Machine-learning estimates, not calculations

We ran estimated DFT-HSE06 on Al on Hf's site next to interstitial O in monoclinic HfO2 (P21/c) and found that its complex binding energy (neutral defects, > 0 is attractive) is 1.27 eV. When the complex formed by K at an interstitial site and a substitutional Al atom in cubic C (carbon) (Fd-3m) is calculated with ML-estimated DFT-HSE06, the complex binding energy (Al_C⁻ + K_i⁺ → (Al_C-K_i)⁰, > 0 is attractive) is 1.25 eV. We ran estimated DFT-HSE06 on the complex formed by substitutional Nb on the Ga site and substitutional As on the N site in GaN (gallium nitride) and found that its complex binding energy (Fermi level in the middle of the gap, > 0 is attractive) is 0.25 eV. We ran ML-DFT-HSE06 on C on Zr's site next to Sn on Zr's site in monoclinic ZrO2 (P21/c) and found that its complex binding energy (C_Zr²⁺ + Sn_Zr⁰ → (C_Zr-Sn_Zr)²⁺, > 0 is attractive) is 0.6 eV. When the complex formed by substitutional Ta on the Zr site and substitutional B on the Hf site in monoclinic ordered Hf0.5Zr0.5O2 (Pc) (chemically ordered alloy) is calculated with ML-predicted DFT-HSE06, the complex binding energy (B_Hf²⁻ + Ta_Zr³⁻ → (B_Hf-Ta_Zr)⁵⁻, > 0 is attractive) is -0.12 eV. We ran ML-predicted DFT-HSE06 on the complex formed by substitutional Te on the As site and substitutional Ta on the Ga site in GaAs (gallium arsenide) and found that its complex binding energy (neutral defects, > 0 is attractive) is 0.31 eV. When the complex formed by O at an interstitial site and Be at an interstitial site in 4H-silicon carbide is calculated with ML-DFT-HSE06, the complex binding energy (Be_i²⁺ + O_i⁰ → (Be_i-O_i)²⁺, > 0 is attractive) is 1.47 eV. We ran ML-predicted DFT-HSE06 on the complex formed by Li at an interstitial site and substitutional Li on the Al site in AlN (aluminum nitride) and found that its complex binding energy (Li_Al⁻ + Li_i⁺ → (Li_Al-Li_i)⁰, > 0 is attractive) is 1.38 eV.